Surrogate-model predictions

Pm-3m HfIr3(110) on P-3m1 SrMg2As2(0001) was studied in ML-predicted r²SCAN+rVV10 (remark: this method failed a lab check: work of separation), where its interface separation energy equals 3 J m-2. the PdCu₃ (111) (Pm3̄m)/NdZn (111) (Pm3̄m) interface was studied in ML-predicted r²SCAN+rVV10, where its interface separation energy equals 2.9 J m-2.